Machine-learning estimates, not calculations

Compound	Method	Remark	Result
Cu3Au(111) on B-ended ScB2(11−21) (aluminium diboride structure)	ML-estimated r2SCAN+rVV10	this method has passed no lab check, and failed one on pairs that react	reversible work per unit area to separate the interface into two free surfaces 3.31 J/m^2
tetragonal NbP (001)/L21 Co2MnAl (110) stack	ML-estimated r2SCAN+rVV10	-	work per unit area to separate the interface into two free surfaces 4.2 J/m^2